Machine-learning estimates, not calculations

When a Pm-3m YbHg(100)/R-3m BaTiF6(01-12) junction is calculated with ML-estimated r2SCAN+rVV10 (remark: this method failed a lab check: work of separation), the work of separation per unit area is 1.43 J/m2.
We ran ML-estimated r2SCAN+rVV10 on a Pnma Ni2Ge(001)/R-3c Zr3O(10-11) junction and found that its work of separation per unit area is 4.32 J/m2.
When a Fm-3m K2PdCl6(111)/Cccm SrGa2Te4(010) junction is calculated with ML-estimated r2SCAN+rVV10, the work of separation per unit area is 0.51 J/m2.
We ran ML-estimated r2SCAN+rVV10 on an I4/mmm Ba3In2O6(001)/P212121 As2O5(100) junction and found that its work of separation per unit area is 1.42 J/m2.
We ran ML-estimated r2SCAN+rVV10 on a Fm-3m NaI(110)/P63mc BeO(11-20) junction and found that its work of separation per unit area is 0.3 J/m2.
We ran ML-estimated r2SCAN+rVV10 on a P63/mmc Co(10-11)/Pm-3m ZrRh3(100) junction and found that its work of separation per unit area is 4.2 J/m2.
We ran ML-estimated r2SCAN+rVV10 on a P4/mbm Hf3Ge2(110)/P63/mmc Co(10-10) junction and found that its work of separation per unit area is 4.06 J/m2.
When a Pm-3m RuAl(100)/Fd-3m ZnGa2O4(100) junction is calculated with ML-estimated r2SCAN+rVV10 (remark: this method failed a lab check: work of separation), the work of separation per unit area is 3.1 J/m2.